Surrogate-model predictions for known or invented materials

| Compound | Symmetry | Theory | Debye temperature of the mean phonon frequency [K] |
|---|---|---|---|
| tetragonal Ra3Sc2H2O5 | I4/mmm, tetragonal | ML-r2SCAN | 639 |